Bi(0001) on TaN-terminated Ta2N(11−21) by ML-r2SCAN+rVV10 (remark: this method failed a lab check) => W_sep 1.48 J/m²
Cu(111) on YTaO4(010) by ML-r2SCAN+rVV10 (remark: this method failed a lab check) => W_sep 0.63 J/m²